Estimated by a model fitted to DFT

Calculations on orthorhombic YF₃(101) on top of tetragonal Bi₂O₂Te(101) with ML-predicted r2SCAN+rVV10 yield a work of separation (WoS) of 0.51 J/m2.

Calculations on cubic VN(100) on top of orthorhombic YGe₃(001) with ML-predicted r2SCAN+rVV10 yield a work of separation (WoS) of 1.45 J/m2.

With ML-predicted r2SCAN+rVV10, we obtain for tetragonal ZnGa₂Se₄(100) on top of tetragonal AgAuF₄(100) a work of separation (WoS) of 0.98 J/m2.

With ML-predicted r2SCAN+rVV10, we obtain for B₂₇-TiB(001) on top of orthorhombic YGe₃(010) a work of separation (WoS) of 3.55 J/m2.

Calculations on Pnma NiGe(001) on I4/mcm AgAuF4(112) with ML-predicted r2SCAN+rVV10 (remark: this method failed a lab check: work of separation) yield a work of separation (WoS) of 1.43 J/m2.

Calculations on orthorhombic TiSi(210) on top of zircon-type CaCrO₄(110) with ML-predicted r2SCAN+rVV10 (remark: this method failed a lab check: work of separation) yield a work of separation (WoS) of 1.13 J/m2.

With ML-predicted r2SCAN+rVV10, we obtain for rhombohedral MgPdF₆(011̄2) on top of monoclinic MgV₂O₆(001) a work of separation (WoS) of 0.41 J/m2.

Calculations on hexagonal BN(0001) on top of rutile CoF₂(100) with ML-predicted r2SCAN+rVV10 yield a work of separation (WoS) of 0.32 J/m2.

With ML-predicted r2SCAN+rVV10, we obtain for cubic LaCd(111) on top of A15 Cr₃Si(111) a work of separation (WoS) of 2.93 J/m2.

Calculations on cubic SrHg(110) on top of rhombohedral PtTe(0001) with ML-predicted r2SCAN+rVV10 yield a work of separation (WoS) of 1.25 J/m2.

Calculations on hexagonal Nb₂AlC(101̄0) on top of rhombohedral Sr₂NBr(101̄4) with ML-predicted r2SCAN+rVV10 (remark: this method failed a lab check: work of separation) yield a work of separation (WoS) of 1.07 J/m2.

With ML-predicted r2SCAN+rVV10, we obtain for V(110) on top of ε-TaN-structured TaN(101̄1) (remark: this method has passed no lab check, and failed one on pairs that react) an interfacial cleavage energy of 4.63 J/m2.

With ML-predicted r2SCAN+rVV10, we obtain for rhombohedral Ni₃S₂(101̄1) on top of orthorhombic K₂PtS₂(001) (remark: this method failed a lab check: work of separation) a work of separation (WoS) of 0.41 J/m2.

With ML-predicted r2SCAN+rVV10, we obtain for trigonal ZrTe₂(0001) on top of rhombohedral Bi(0001) a work of separation (WoS) of 0.37 J/m2.

Calculations on Im-3 IrP3(100) on Pnma CaZrO3(010) with ML-predicted r2SCAN+rVV10 yield a work of separation (WoS) of 1.18 J/m2.

Calculations on cubic CoAl(110) on top of zinc-blende BeTe(111)B with ML-predicted r2SCAN+rVV10 (remark: this method failed a lab check: work of separation) yield a work of separation (WoS) of 1.25 J/m2.